formula  theory  remark  hole barrier from the first layer into the second [eV]
Sn/SiGe (Ge content 78.125%) interface, (110) orientation, at the in-plane lattice constant of Ge  ML-HSE06+SOC  this method failed a lab check  0.39